Sc_S in changchengite (IrBiS) was studied in ML-r2SCAN with HSE06 band edges (remark: further charges may be stable), where its trap level Et − Ev (+/0) equals 0.46 eV.
Within ML-hybrid DFT (HSE06), Hᵢ in ordered CdTe₀.₂₅Se₀.₇₅ (P4̄3m, cubic) (remark: further charges may be stable) is found to have a trap level Et − Ev (+/0) of 1.39 eV.
Ga_Ti in TiO₂ (P2₁/c, monoclinic) was studied in ML-hybrid DFT (HSE06) (remark: further charges may be stable), where its trap level Et − Ev (+/0) equals 0.36 eV.
Within ML-r2SCAN with HSE06 band edges, Nb_Ga in ordered Ba₀.₅Sr₀.₅Ga₂O₄ (P6₃, hexagonal) (remark: further charges may be stable) is found to have a trap level Et − Ev (+/0) of 4.36 eV.
Within ML-r2SCAN with HSE06 band edges, N_O in beta-ZnC₂O₄ (remark: further charges may be stable) is found to have a trap level Et − Ev (+/0) of 1.29 eV.
Within ML-hybrid DFT (HSE06), In_Zn in SnIn₂ZnP₄ (I4̄2m, tetragonal) (remark: further charges may be stable) is found to have a trap level Et − Ev (+/0) of 1.47 eV.
Within ML-DD-RSH-CAM, S_N in GaN (P6₃mc, hexagonal) (remark: further charges may be stable) is found to have a trap level Et − Ev (+/0) of 3.75 eV.
Within ML-hybrid DFT (HSE06), Vac_Sb in ZnRa₂Sb₂ (Ibam, orthorhombic) (remark: further charges may be stable) is found to have a trap level Et − Ev (+/0) of 0.81 eV.
Interstitial Cu in LiCuSe (I4/mmm) was studied in ML-hybrid DFT (HSE06) (remark: further charges may be stable), where its trap level Et − Ev (+/0) equals 1.54 eV.
Within ML-r2SCAN+rVV10 with HSE06 band edges, Ho_Cd in ordered Mg₀.₅Cd₂.₅As₂ (Pbca, orthorhombic) (remark: further charges may be stable; 4f levels left out) is found to have a trap level Et − Ev (+/0) of 0.43 eV.
Be_Li in ordered Rb₀.₅Li₀.₅Be₂AlSe₄ (Pc, monoclinic) was studied in ML-hybrid DFT (HSE06) (remark: further charges may be stable), where its trap level Et − Ev (+/0) equals 3.28 eV.
Ba_Ge in Sc₂Ba₃Ge₄O₁₄ (C2, monoclinic) was studied in ML-DD-RSH-CAM (remark: further charges may be stable), where its trap level Et − Ev (+/0) equals 2.55 eV.